At the ML-r2SCAN level, trigonal La2Pt4BiSb3 (lanthanum platinum bismuth antimonide) [P-31c, No. 163] shows a real part of the dielectric function at 633 nm of 2.2.

At the ML-r2SCAN level, YNiRh3 [P21/m] shows a real part of the dielectric function at 633 nm of -10.4.

According to ML-r2SCAN, Y2ZrAs3 [I4/mmm] has a real part of the dielectric function at 633 nm of 8.5.

At the ML-r2SCAN level, orthorhombic VAg3GePd [Cmcm, No. 63] shows a real part of the dielectric function at 633 nm of -3.5.

According to ML-r2SCAN, tetragonal intermetallic Ti3Zn5 [I4/mmm, No. 139] has a real part of the dielectric function at 633 nm of -0.1.

According to ML-r2SCAN, cubic intermetallic VGaAl2 [Fm-3m, No. 225] has a real part of the dielectric function at 633 nm of 13.7.

At the ML-r2SCAN level, hexagonal Ca11Ga3Cu2Ag4Ir [P-6m2, No. 187] shows a real part of the dielectric function at 633 nm of -8.8.

According to ML-r2SCAN+U, BaLa2Ti3O9 [P-3m1] has a real part of the dielectric function at 633 nm of 1.8.

At the ML-r2SCAN level, tetragonal SrIrZr2Ge (strontium iridium zirconium germanide) [P4_2/mmc, No. 131] shows a real part of the dielectric function at 633 nm of 7.5.

At the ML-r2SCAN+rVV10 level, Li2Ca5Nb6In2N4 [I4/mmm] shows a real part of the dielectric function at 633 nm of 1.8.

At the ML-r2SCAN level, tetragonal intermetallic IrSn2Pd3 [P4/mmm, No. 123] shows a real part of the dielectric function at 633 nm of -5.1.

At the ML-r2SCAN level, orthorhombic intermetallic La3Ni3Zn [Cmcm, No. 63] shows a real part of the dielectric function at 633 nm of -3.1.

At the ML-r2SCAN level, hexagonal intermetallic Sc6PdPt2 [P-62m, No. 189] shows a real part of the dielectric function at 633 nm of -3.6.

At the ML-r2SCAN level, trigonal intermetallic Sc6Ag2Au [P-3m1, No. 164] shows a real part of the dielectric function at 633 nm of -3.0.

According to ML-r2SCAN, orthorhombic intermetallic GaMg5In2 [Immm, No. 71] has a real part of the dielectric function at 633 nm of -31.1.

At the ML-r2SCAN+rVV10 level, cubic Ba3GeO [Pm-3m, No. 221] shows a real part of the dielectric function at 633 nm of 5.3.

According to ML-r2SCAN, La11Mg10Sc4 [P-62m] has a real part of the dielectric function at 633 nm of -11.4.

At the ML-r2SCAN level, monoclinic intermetallic HfSc3Zn36Ga12 [P2/c, No. 13] shows a real part of the dielectric function at 633 nm of -9.9.

According to ML-r2SCAN, tetragonal Hf2C (hafnium carbide) [I4_1/amd, No. 141] has a real part of the dielectric function at 633 nm of 1.8.

According to ML-r2SCAN+rVV10, rhombohedral Sr2RuP (strontium ruthenium phosphide) [R3m, No. 160] has a real part of the dielectric function at 633 nm of -1.4.

At the ML-r2SCAN level, hexagonal intermetallic MnNi2Mg3 [P6/mmm, No. 191] shows a real part of the dielectric function at 633 nm of -3.2.

At the ML-r2SCAN+rVV10 level, orthorhombic La20BiTe11P2O6 [Cmmm, No. 65] shows a real part of the dielectric function at 633 nm of 2.1.

According to ML-r2SCAN, PtTe [P-6m2] has a real part of the dielectric function at 633 nm of -6.9.

According to ML-r2SCAN, orthorhombic intermetallic CaHf3Pd2 [Pmc2_1, No. 26] has a real part of the dielectric function at 633 nm of 1.1.